# Learned estimates of DFT results for known or invented materials (not simulated directly)

ML-DFT-r2SCAN predicts that SnZr₃O₈ (P1) has a vibrational free energy at 298 K of 46 meV/atom. ML-DFT-r2SCAN gives AlSe₂In (Fm-3m) a vibrational free energy at 298 K of -47 meV/atom. ML-DFT-r2SCAN gives Hf₈ZrRu₂₁C₉ (Cmmm) a vibrational free energy at 298 K of 9 meV/atom. ML-DFT-r2SCAN predicts that CeY₃S₆ (P2₁/m) has a vibrational free energy at 298 K of -11 meV/atom.